Ba2CoO6Sb (Fm-3m), cobalt on the antimony site (Co_Sb), under the most favorable growth conditions for the defect by ML-r2SCAN with HSE06 band edges (remark: further charges may be stable) -> defect formation energy with E_F halfway between the VBM and CBM 1.63 eV
Al2GaP3 (Cc), phosphorus-site vacancy (V_P), under the most favorable growth conditions for the defect by ML-r2SCAN with HSE06 band edges (remark: further charges may be stable) -> defect formation energy with E_F halfway between the VBM and CBM 2.97 eV
Be3SeS2 (Cmc21), F on S's site by an ML model of the study of a defect (r2SCAN, against HSE06's band edges, with one trapped carrier's self-interaction removed) (remark: further charges may be stable) -> defect formation enthalpy at mid-gap E_F under the growth conditions most favourable to the defect 1.69 eV
BeS5Zn4 (I-4m2), lithium dopant on a zinc site (Li_Zn), under the most favorable growth conditions for the defect by ML-r2SCAN with HSE06 band edges (remark: further charges may be stable) -> defect formation energy with E_F halfway between the VBM and CBM -0.40 eV
Al4As4CdSe (R3m), carbon dopant on an arsenic site (C_As), under the most favorable growth conditions for the defect by ML-r2SCAN with HSE06 band edges (remark: further charges may be stable) -> defect formation energy with E_F halfway between the VBM and CBM 1.19 eV
Ag2BeS4Sn (I-4), nitrogen dopant on a sulfur site (N_S), under the most favorable growth conditions for the defect by ML-r2SCAN with HSE06 band edges (remark: further charges may be stable) -> defect formation energy with E_F halfway between the VBM and CBM 2.95 eV
monocalcium aluminate (CaAl2O4) (Pnma), iron at an interstitial site (Fe_i) by an ML model of the study of a defect (r2SCAN, against HSE06's band edges) (remark: further charges may be stable) -> defect formation enthalpy at mid-gap E_F under the growth conditions most favourable to the defect 5.46 eV
aluminum sulfide (Al2S3) (I4_1/amd), nitrogen dopant on a sulfur site (N_S), under the most favorable growth conditions for the defect by ML-r2SCAN with HSE06 band edges (remark: further charges may be stable) -> defect formation energy with E_F halfway between the VBM and CBM 1.40 eV